Read every value below as a machine-learned estimate of what the stated method would give, not as a calculation or measurement. Some random noise has been added.

The ML-r2SCAN value of the segregation energy (best interface site versus semiconductor bulk, negative values favour pile-up) for an extra vanadium atom between lattice sites sitting between the V2C film and the Si(001) surface (remark: an idealized interface) is -2.2 eV.
In the case of NiAl(110) on FeSi-type CoSi(001) with H at a coverage of 0.35 ML between them (remark: this method has passed no lab check, and failed one on pairs that react), the work of separation from ML-r2SCAN+rVV10 is about 2.43 J/m2.
Note that the ML-r2SCAN best-site segregation energy (interface minus semiconductor interior) for the amorphous Ti0.6Zn0.4O1.6/SiGe(001) interface with Sn on the Si sublattice (remark: an idealized interface; a learned potential made the glass) is about -0.27 eV.
The predicted bulk-to-interface segregation energy for one Au atom in an interstitial position where AuZn meets Si(110) (remark: an idealized interface), using ML-r2SCAN, is about -2.1 eV.
Estimated interfacial segregation energy (energy at the preferred interface site, taking the semiconductor interior as zero) for the Sn-on-Ge substitution in the interfacial region of PdCu/Ge(001) (remark: an idealized interface) (ML-r2SCAN): -0.7 eV.
In this work, the segregation energy per atom (most stable interface position minus a position inside the semiconductor) for a single Zn interstitial at the plane of contact between Mo3Si and Si(111) (remark: an idealized interface) at the ML-r2SCAN level is about -1.4 eV.
With exchange and correlation described by ML-HSE06, the neutral binding energy (referenced to the two isolated neutral defects, positive if pairing is favoured) for a pair of adjacent defects in silicon comprising substitutional Cl and a single Sn atom replacing Si is 0.56 eV.
Within the ML-HSE06 approximation, the pair binding energy (energy of the isolated neutral defects minus that of the neutral pair) for an extra Pd atom between lattice sites as a nearest neighbour of an extra Au atom between lattice sites in ZrO2 (P21/c) takes the value 2.5 eV.
The entry for In(101) on rock salt-type ZrC(001) with F at a coverage of 0.58 ML where the two meet (remark: this method has passed no lab check, and failed one on pairs that react) records the ML-r2SCAN+rVV10 relaxed film-substrate work of separation as 1.76 J/m2.
The ML-r2SCAN+rVV10 prediction for the relaxed work of separation of the Mo(110)/ε-TaN-type TaN(11-20) interface after the addition of 1.1e15 atoms/cm² of F (remark: this method has passed no lab check, and failed one on pairs that react) is 0.34 J/m2.
With ML-HSE06, the neutral-state binding energy for the Au-on-Si substitution immediately neighbouring C occupying one N site in β-Si3N4 is 1.9 eV.
In the case of an interstitial Sc atom with one Bi atom in place of a host Ge atom as its nearest neighbour in SiGe, ordered as zinc blende (the real alloy is random) (remark: all defects neutral), the pairwise binding energy from ML-HSE06 is 0.5 eV.
Entry for the Tl/Ge(110) interface with B substituting for Ge (remark: an idealized interface): ML-r2SCAN segregation energy (energy change on moving the dopant from inside the semiconductor to its most stable interface site) = 0.00 eV.
According to ML-HSE06, the binding energy for Ba substituting for Mo as a nearest neighbour of a single Mo vacancy in bulk 2H-MoS2 (remark: all defects neutral) equals 1.7 eV.
Turning to an extra Mn atom between lattice sites at the Si3Ge(001) face beneath a layer of amorphous Ga2O3 (remark: an idealized interface; a learned potential made the glass), the ML-r2SCAN energy of segregation (dopant at the optimal interface site minus dopant in the semiconductor) amounts to about 0.0 eV.
The work of separation obtained with ML-r2SCAN for B-ended CuAl2-type Ta2B(001) coated with Nb(110), with a sheet density of 7.5e14 O atoms per cm² at the boundary (remark: not checked against measurements) is 2.17 J/m².
